{"formula": "La3Rh4Sn2Sb2", "sg": "#164", "xc": "ML-r2SCAN", "absorption cross section per particle volume (C_abs/V) for a small sphere immersed in water, 700 to 1350 nm [μm²/μm³]": 6.57}
{"formula": "Ca2Pt9Sn", "sg": "P4/mmm", "xc": "ML-r2SCAN", "absorption cross section per particle volume (C_abs/V) for a small sphere immersed in water, 700 to 1350 nm [μm²/μm³]": 4.44}